Approximate values from a learned model for real and hypothetical materials (not first-principles results):

ML-r2SCAN+rVV10 gives Bi0.43In0.42Ga0.11Ba0.04O1.48 glass (remark: a learned potential made the glass) a Young's modulus of 62 GPa.
ML-r2SCAN+rVV10 gives NbTlCr2Se5 (P21) an estimated band gap of 0.05 eV.